Q: What does ML-r2SCAN give for Al1 O5 Sb1 Sr1 [C2/c, #15]?
A: The highest polar longitudinal frequency is 889 cm-1.

Task: estimate the ML-r2SCAN result for Al1 Ge1 O6 Sb1 [P4_2nm, #102].
Answer: highest polar longitudinal frequency 840 cm-1

Q: What does ML-r2SCAN+rVV10 and r2SCAN give for Cd1 Hf7 K7 Rb7 S22 [Cmce, #64]?
A: The highest polar longitudinal frequency is 397 cm-1.

Task: estimate the ML-r2SCAN and PBEsol+U result for Ba1 O9 S2 Th1 Zn2 [P2_1/c, #14].
Answer: highest polar longitudinal frequency 1001 cm-1

Q: What does ML-r2SCAN and r2SCAN+rVV10 give for Ag1 Ho2 K1 Se4 [Cmcm, #63]?
A: The highest polar longitudinal frequency is 214 cm-1.

Q: What does ML-r2SCAN+U and HSE06 give for O8 Sb1 Sr4 V1 [Cmmm, #65]?
A: The highest polar longitudinal frequency is 767 cm-1.

Q: What does ML-r2SCAN and r2SCAN+rVV10 give for Ga6 Ge6 S14 Te7 [R-3, #148]?
A: The highest polar longitudinal frequency is 420 cm-1.

Q: What does ML-r2SCAN and r2SCAN+rVV10 give for Be1 Cd7 Mg8 Te16 [Pm, #6]?
A: The highest polar longitudinal frequency is 355 cm-1.

Task: estimate the ML-r2SCAN and HSE06 result for Bi4 Mn1 O1 S6 [P6_3mc, #186].
Answer: highest polar longitudinal frequency 443 cm-1

Q: What does ML-r2SCAN and HSE06 give for Ca1 S16 Zn15 [P3m1, #156]?
A: The highest polar longitudinal frequency is 375 cm-1.

Q: What does ML-r2SCAN+U and HSE06 give for Ba1 Ca3 Mn1 O6 [R-3c, #167]?
A: The highest polar longitudinal frequency is 637 cm-1.

Task: estimate the ML-r2SCAN result for Ba3 O6 Y2 [R-3c, #167].
Answer: highest polar longitudinal frequency 560 cm-1

Task: estimate the ML-r2SCAN and r2SCAN+rVV10 result for Ca6La2Bi3Sb3 [R-3].
Answer: highest polar longitudinal frequency 209 cm-1

Q: What does ML-r2SCAN and r2SCAN+rVV10 give for Mg19TePb9S27 [R-3m]?
A: The highest polar longitudinal frequency is 358 cm-1.

Task: estimate the ML-r2SCAN and r2SCAN+rVV10 result for YZnAsSe [R3m].
Answer: highest polar longitudinal frequency 262 cm-1

Task: estimate the ML-r2SCAN+U and HSE06 result for Ge2 O6 Ru1 Si1 [Pbcn, #60].
Answer: highest polar longitudinal frequency 1002 cm-1